Calculated results with some random noise added

Q: What does approximate HSE06 hybrid DFT give for substitutional lutetium on the hafnium site neighboring substitutional barium on the hafnium site (Lu_Hf–Ba_Hf) in monoclinic hafnium dioxide [P21/c, #14] (remark: the host may rearrange around Ba_Hf–Lu_Hf(0); the host may rearrange around Ba_Hf(+1); a lower state of Ba_Hf(+1) may be missing)?
A: The Eb for (Ba_Hf-Lu_Hf)^{×} from Ba_Hf^{•} + Lu_Hf′ (positive if bound) is 0.46 eV.